ML-r2SCAN predicts that Mg6SiO8 (Fm-3m) has a hole effective mass m_h* of 3.4 mₑ. ML-r2SCAN gives AgBiSe2O8 (R-3) a hole effective mass m_h* of 5.2 mₑ. ML-r2SCAN+rVV10 predicts that CuCs2Br3 (Pnma) has a hole effective mass m_h* of 10.1 mₑ. ML-r2SCAN+rVV10 predicts that Rh2ZnBr8 (C2/m) has a hole effective mass m_h* of 2.98 mₑ. ML-r2SCAN+rVV10 predicts that C2H6Cl6O2 (Cc) has a hole effective mass m_h* of 8.4 mₑ. ML-r2SCAN+rVV10 gives C22H32Na2O16 (P-1) a hole effective mass m_h* of 10.3 mₑ. ML-r2SCAN predicts that tetragonal Tm2Ge2O7 has a hole effective mass m_h* of 11.4 mₑ. ML-r2SCAN+U gives WZnLa2O6 (P-1) a hole effective mass m_h* of 7.5 mₑ. ML-r2SCAN predicts that Mo2V2Ca2RaO14 (C2/m) has a hole effective mass m_h* of 9.2 mₑ. ML-r2SCAN, averaged at 300 K, over all directions gives Mg2Si2As3P (C2) an average effective mass of holes of 0.45 mₑ. ML-r2SCAN+rVV10 predicts that YLuBa3S6 (R-3c) has a hole effective mass m_h* of 1.41 mₑ. ML-r2SCAN predicts that ScBaIO6 (P312) has a hole effective mass m_h* of 5.5 mₑ.